Estimates for ideal, clean interfaces

estimated r2SCAN+rVV10 predicts that Fm-3m ZrO2(111) on F-43m BeS(111)B has a work of separation of 1.15 J m⁻².
estimated r2SCAN+rVV10 gives YAg(100) deposited on W₅Si₃(110) a work of separation of 3.37 J m⁻².
estimated r2SCAN+rVV10 gives AuSn₄(010) deposited on Hf₂Si(001) a work of separation of 3.21 J m⁻².
estimated r2SCAN+rVV10 predicts that MoP(101̄1) deposited on Ho(101̄0) has a work of separation of 3.58 J m⁻².
estimated r2SCAN+rVV10 gives Al(110) deposited on Ti₄O₅(100) a work of separation of 1.78 J m⁻².
estimated r2SCAN+rVV10 gives HfIr₃(111) deposited on TbMg(111) a work of separation of 3.64 J m⁻².
estimated r2SCAN+rVV10 predicts that YPd₃(100) deposited on CuAl(112̄) has a work of separation of 3.63 J m⁻².
estimated r2SCAN+rVV10 gives I4/mmm HfH2(112) on Fm-3m HfN(100) a work of separation of 2.66 J m⁻².
estimated r2SCAN+rVV10 predicts that CuAl₂(211) deposited on InGaSb₂(100) [zincblende (110)] (remark: this method failed a lab check: work of separation) has a work of separation of 1.12 J m⁻².
estimated r2SCAN+rVV10 gives NiB(010) deposited on KTaO₃(100) (remark: this method failed a lab check: work of separation) a work of separation of 0.4 J m⁻².
estimated r2SCAN+rVV10 predicts that Fm-3m Rh(100) on I4/mcm Nb5Si3(100) has a work of separation of 5.34 J m⁻².
estimated r2SCAN+rVV10 predicts that the V(110)/Mo-terminated SrMoO₃(001) interface (remark: this method has passed no lab check, and failed one on pairs that react) has a work of separation of 3.87 J m⁻².
estimated r2SCAN+rVV10 predicts that Fe₃Si(100) deposited on WC(101̄0) has a work of separation of 6.02 J m⁻².
estimated r2SCAN+rVV10 gives rhombohedral GeTe(112̄0) deposited on Sr₂NBr(101̄4) a work of separation of 0.85 J m⁻².
estimated r2SCAN+rVV10 gives As(0001) deposited on RuSb₂(110) (remark: this method failed a lab check: work of separation) a work of separation of 0.44 J m⁻².
estimated r2SCAN+rVV10 predicts that Pt₃Ge₂(100) deposited on monoclinic HfO₂(101̄) (remark: this method failed a lab check: work of separation) has a work of separation of 1.13 J m⁻².
estimated r2SCAN+rVV10 gives HfN(100) deposited on TiIr₃(110) a work of separation of 3.71 J m⁻².
estimated r2SCAN+rVV10 predicts that Fe₃O₄(110) deposited on Xe(110) (remark: this method failed a lab check: work of separation) has a work of separation of 0.37 J m⁻².
estimated r2SCAN+rVV10 predicts that Os(0001) on Sc-ended ScB2(11−21) (aluminium diboride structure) (remark: this method has passed no lab check, and failed one on pairs that react) has a work of separation of 3.08 J m⁻².
estimated r2SCAN+rVV10 gives Al(110) deposited on Ta₂C(011̄1) a work of separation of 3.14 J m⁻².
estimated r2SCAN+rVV10 predicts that RuSb₂(110) deposited on SnS₂(0001) has a work of separation of 0.35 J m⁻².
estimated r2SCAN+rVV10 predicts that CaAg(001) deposited on ZrGe₂(010) has a work of separation of 2.27 J m⁻².
estimated r2SCAN+rVV10 gives bcc W(100) deposited on V₂AlC(0001) a work of separation of 5.33 J m⁻².
estimated r2SCAN+rVV10 gives WC(101̄0) deposited on ErSb(100) a work of separation of 2.07 J m⁻².
estimated r2SCAN+rVV10 gives Cmcm YGe3(001) on Immm CsO(011) (remark: this method failed a lab check: work of separation) a work of separation of 0.4 J m⁻².
estimated r2SCAN+rVV10 predicts that Ti₃Se₄(101̄0) deposited on MnSb(101̄0) has a work of separation of 1.12 J m⁻².
estimated r2SCAN+rVV10 predicts that Pm-3m ScPt3(100) on P21/m Y2S3(10-1) (remark: this method failed a lab check: work of separation) has a work of separation of 1.75 J m⁻².
estimated r2SCAN+rVV10 predicts that the Mg(0001)/PtSi(111) interface (remark: this method has passed no lab check, and failed one on pairs that react) has a work of separation of 2.17 J m⁻².
estimated r2SCAN+rVV10 predicts that La₁₀Si₈O₃(101̄0) deposited on Ag(100) has a work of separation of 1.77 J m⁻².
estimated r2SCAN+rVV10 predicts that TaRu(111) deposited on ThRh₃(100) has a work of separation of 5.85 J m⁻².
estimated r2SCAN+rVV10 predicts that CaTiO₃(010) deposited on BaMoO₄(112) has a work of separation of 0.93 J m⁻².
estimated r2SCAN+rVV10 gives CoGe(100) deposited on RbHoS₂(101̄4) (remark: this method failed a lab check: work of separation) a work of separation of 0.88 J m⁻².